{"compound": "tetragonal Ag32PoTe7S40", "space_group": "I4/m", "method": "ML-r²SCAN", "largest phonon band gap [cm⁻¹]": 24}
{"compound": "monoclinic Mg2V2O7", "space_group": "C2/c", "method": "ML-r²SCAN", "A^U": 1.03}